ML-DFT (r2SCAN) gives BaCaCe₃RhO₇ in P3̄1c, #163 a bandwidth of the spin-wave dispersion of 39 meV.

ML-hybrid DFT (HSE06) gives the (001) surface plane of Ta₂WO₆ in P4₂/mnm, #136 (from the bulk band edges) an EA of 3.24 eV.

ML-DFT (r2SCAN) predicts that Sr3LuZn2O9 in P-3m1 has a small-sphere absorption in water over the 700–1350 nm range of 25.7 μm²/μm³.

ML-DFT (r2SCAN) gives Al₂In₆Sn₁₅Pd₅ in P4/mmm, #123 a C13 of 53 GPa.